Estimated by a model fitted to DFT

P4/nmm Ta$_{2}$Se (001)/Fm-3m CaF$_{2}$ (111) interface by surrogate r2SCAN+rVV10 (remark: this method failed a lab check: work of separation) → ideal work of separation 0.3 J/m²
Fm-3m Rh (111)/Pm-3m Sc$_{3}$InN (100) interface by surrogate r2SCAN+rVV10 → ideal work of separation 4.2 J/m²